Machine-learning estimates, not calculations

surrogate HSE06 gives Bi on Si's site next to O on Si's site in diamond cubic Si [Fd-3m] a binding energy of the complex for neutral pair from neutral constituents (energy released on pairing) of 1.82 eV.

surrogate HSE06 predicts that a defect pair of an yttrium atom occupying a lanthanum lattice site and an interstitial manganese atom (Y_La–Mn_i) in rhombohedral AlLaO3 has a binding energy of the complex for neutral pair from neutral constituents (energy released on pairing) of 0.27 eV.

estimated HSE06 gives F on N's site next to P on B's site in BN [F-43m] a binding energy of the complex for F_N (q = 0) + P_B (q = +1) → (F_N-P_B) (q = +1) (energy released on pairing) of 3.09 eV.

ML-predicted HSE06 gives a defect pair of a scandium atom occupying a gallium lattice site and an interstitial fluorine atom (Sc_Ga–F_i) in GaInO4Zn [P2/m, no. 10] (chemically ordered alloy) a binding energy of the complex for Sc_Ga (q = 0) + F_i (q = 0) → (Sc_Ga-F_i) (q = 0) (energy released on pairing) of 0.49 eV.

ML-estimated HSE06 gives a defect pair of an yttrium atom occupying a hafnium lattice site and the hafnium self-interstitial (Y_Hf–Hf_i) in ordered Hf0.5Zr0.5O2 [Pc, no. 7] (chemically ordered alloy) a binding energy of the complex for Y_Hf (q = -1) + Hf_i (q = +4) → (Y_Hf-Hf_i) (q = +3) (energy released on pairing) of 0.97 eV.

ML-estimated HSE06 gives a defect pair of a hafnium atom occupying a tungsten lattice site and an interstitial vanadium atom in tungstenite (S2W) [P6_3/mmc, no. 194] a binding energy of the complex for Hf_W (q = -2) + vanadium_i (q = +1) → (Hf_W-vanadium_i) (q = -1) (energy released on pairing) of 1.37 eV.

ML-predicted HSE06 predicts that a defect pair of a lithium atom occupying an aluminum lattice site and a sodium atom occupying an aluminum lattice site (Li_Al–Na_Al) in α-Al2O3 has a binding energy of the complex for Li_Al (q = -1) + Na_Al (q = -1) → (Li_Al-Na_Al) (q = -2) (energy released on pairing) of 0.79 eV.

estimated HSE06 predicts that a defect pair of an oxygen atom occupying a phosphorus lattice site and an yttrium atom occupying an indium lattice site (O_P–Y_In) in cubic InP [F-43m, no. 216] has a binding energy of the complex for n-type limit, EF = Ec (energy released on pairing) of 0.63 eV.